Within ML-r2SCAN+rVV10 shifted to the HSE06 gap, Cs3CaSr2Br9 (P-3m1) is found to have a refractive index at a wavelength of 589 nm of 1.72.
BiBr6Sb (R-3m, rhombohedral) was studied in ML-r2SCAN shifted to the HSE06 gap + SOC, where its refractive index at a wavelength of 589 nm equals 2.76.
Within ML-r2SCAN shifted to the HSE06 gap, calcium magnesium oxide (Ca2MgO3) (Cmc2_1, orthorhombic) is found to have a refractive index at a wavelength of 589 nm of 1.75.
Within ML-r2SCAN+rVV10 shifted to the HSE06 gap, Rb2Y2PuGa6S20 (Pmm2) is found to have a refractive index at a wavelength of 589 nm of 2.38.
FrMgBiF6 (Imma) was studied in ML-r2SCAN shifted to the HSE06 gap, where its refractive index at a wavelength of 589 nm equals 1.59.
Within ML-r2SCAN+rVV10 shifted to the HSE06 gap, barium tungsten tin sulfide (BaWSnS4) (Fdd2, orthorhombic) is found to have a refractive index at a wavelength of 589 nm of 3.29.
Ta2Ir2PtSi (Pm) was studied in ML-r2SCAN shifted to the HSE06 gap, where its refractive index at a wavelength of 589 nm equals 4.70.
Within ML-r2SCAN+rVV10 shifted to the HSE06 gap, AgIn2PaRb2S3Se4 (P-1, triclinic) is found to have a refractive index at a wavelength of 589 nm of 2.54.
rubidium sodium technetium oxide (RbNa2TcO4) (I-42m, tetragonal) was studied in ML-r2SCAN shifted to the HSE06 gap, where its refractive index at a wavelength of 589 nm equals 1.91.
C12H9BrN4O3 (Cc, monoclinic) was studied in ML-r2SCAN+rVV10 shifted to the HSE06 gap, where its refractive index at a wavelength of 589 nm equals 1.98.
Within ML-r2SCAN shifted to the HSE06 gap, yttrium gallium oxide (Y3GaO6) (Cmc2_1, orthorhombic) is found to have a refractive index at a wavelength of 589 nm of 1.93.
Within ML-r2SCAN+rVV10 shifted to the HSE06 gap, As6BiNa3Se12 (P-1, triclinic) is found to have a refractive index at a wavelength of 589 nm of 3.78.